{"formula": "O4 P1 Sc1", "sg": "I41/amd", "case": "beryllium interstitial", "xc": "an ML model of the study of a defect (r2SCAN, against HSE06's band edges)", "remark": "further charges may be stable", "defect's formation energy in mid-gap, under the growth that favours it [eV]": 1.6}
{"formula": "Ag1 F1 Se1 Zn1", "sg": "P4/nmm", "case": "substitutional nitrogen impurity at the fluorine site", "xc": "an ML model of the study of a defect (r2SCAN+rVV10, against HSE06's band edges)", "remark": "further charges may be stable", "defect's formation energy in mid-gap, under the growth that favours it [eV]": 3.3}
{"formula": "Hg1 O2 Sr1", "sg": "R-3m", "case": "substitutional yttrium impurity at the strontium site", "xc": "an ML model of the study of a defect (r2SCAN, against HSE06's band edges, with one trapped carrier's self-interaction removed)", "remark": "further charges may be stable", "defect's formation energy in mid-gap, under the growth that favours it [eV]": 0.4}
{"formula": "Be1 Te2 Zn1", "sg": "Pmn21", "case": "substitutional aluminum impurity at the beryllium site, in the growth that favours it most", "xc": "ML-r2SCAN+rVV10 with HSE06 band edges", "remark": "further charges may be stable", "formation energy with Fermi level in mid gap [eV]": 0.7}
{"formula": "SrMg2S3", "sg": "P-3m1", "case": "N on S's site, in the growth that favours it most", "xc": "ML-r2SCAN with HSE06 band edges", "remark": "further charges may be stable", "formation energy with Fermi level in mid gap [eV]": 1.7}
{"formula": "Cu2ZnSiS4", "sg": "Pc", "case": "S on Si's site, in the growth that favours it most", "xc": "ML-r2SCAN+rVV10 with HSE06 band edges", "remark": "further charges may be stable", "formation energy with Fermi level in mid gap [eV]": 3.3}
{"formula": "Ga6 O14 Sr5", "sg": "P21/c", "case": "substitutional samarium impurity at the gallium site", "xc": "an ML model of the study of a defect (r2SCAN, against HSE06's band edges)", "remark": "further charges may be stable", "defect's formation energy in mid-gap, under the growth that favours it [eV]": 1.2}
{"formula": "Cs1 Se2 Y1", "sg": "R-3m", "case": "substitutional arsenic impurity at the selenium site", "xc": "an ML model of the study of a defect (r2SCAN+rVV10, against HSE06's band edges)", "remark": "further charges may be stable", "defect's formation energy in mid-gap, under the growth that favours it [eV]": 1.0}
{"formula": "As1 F8 In1 Mn2", "sg": "I-43m", "case": "fluorine vacancy defect, in the growth that favours it most", "xc": "ML-r2SCAN with HSE06 band edges", "remark": "further charges may be stable", "formation energy with Fermi level in mid gap [eV]": 0.9}
{"formula": "MoO3", "sg": "P21/c", "case": "interstitial H, in the growth that favours it most", "xc": "ML-r2SCAN with HSE06 band edges", "remark": "further charges may be stable", "formation energy with Fermi level in mid gap [eV]": -0.8}
{"formula": "ordered MgSe0.75S0.25", "sg": "Pmn21", "case": "substitutional aluminum impurity at the magnesium site, in the growth that favours it most", "xc": "ML-r2SCAN+rVV10 with HSE06 band edges", "remark": "further charges may be stable", "formation energy with Fermi level in mid gap [eV]": -0.4}
{"formula": "Be3 Se4 Zn1", "sg": "P-43m", "case": "substitutional lithium impurity at the beryllium site, in the growth that favours it most", "xc": "ML-r2SCAN with HSE06 band edges", "remark": "further charges may be stable", "formation energy with Fermi level in mid gap [eV]": -0.3}